# Estimates from a network trained on simulations for known or invented materials

At the ML-r2SCAN+rVV10 with HSE06 band edges level, Si(110) contacted by TiB(001) (remark: this method failed a lab check) shows an n-type Schottky barrier height of 0.54 eV.
At the ML-r2SCAN+rVV10 with HSE06 band edges level, Cs2PtCl6(100) contacted by Ti(0001), fit 2 (remark: this method failed a lab check) shows an n-type Schottky barrier height of 1.11 eV.
According to ML-r2SCAN+rVV10 with HSE06 band edges, Cs2S3(010) contacted by ZrRu(100) (remark: this method failed a lab check) has an n-type Schottky barrier height of 0.90 eV.
According to ML-r2SCAN+rVV10 with HSE06 band edges, Pm-3m ErMg(100) on Fm-3m NaF(100) (remark: this method failed a lab check; 4f levels left out) has an n-type Schottky barrier height of 1.00 eV.
According to ML-r2SCAN+rVV10 with HSE06 band edges, ZrSe2(0001) contacted by Ta2C(01-11) (remark: this method failed a lab check) has an n-type Schottky barrier height of 0.15 eV.
According to ML-r2SCAN+rVV10 with HSE06 band edges, hexagonal GaN(10-10) contacted by Co2B(101) (remark: this method failed a lab check) has an n-type Schottky barrier height of 1.23 eV.
At the ML-r2SCAN+rVV10 with HSE06 band edges level, Li2O(111) contacted by LaNi2(111) (remark: this method failed a lab check) shows an n-type Schottky barrier height of 2.47 eV.
According to ML-r2SCAN+rVV10 with HSE06 band edges, RbAu(110) contacted by Fe(100) (remark: this method failed a lab check) has an n-type Schottky barrier height of -0.15 eV.
According to ML-r2SCAN+rVV10 with HSE06 band edges, TiO2(110) [P42/mnm] contacted by IrO2(100), fit 2 (remark: this method failed a lab check) has an n-type Schottky barrier height of 1.01 eV.
At the ML-r2SCAN+rVV10 with HSE06 band edges level, Ag2ZnSnS4(001) contacted by LaZn(100) (remark: this method failed a lab check) shows an n-type Schottky barrier height of 0.26 eV.
According to ML-r2SCAN+rVV10 with HSE06 band edges, LiF(100) contacted by Au(110), fit 2 (remark: this method failed a lab check) has an n-type Schottky barrier height of 5.58 eV.
According to ML-r2SCAN+rVV10 with HSE06 band edges, Pm-3m TmTl(110) on Pm-3m Ca3BiN(110) (remark: this method failed a lab check; 4f levels left out) has an n-type Schottky barrier height of 0.64 eV.